ML-r2SCAN predicts that BiTeF (P4/nmm) has a hole effective mass m_h* of 0.37 m_0.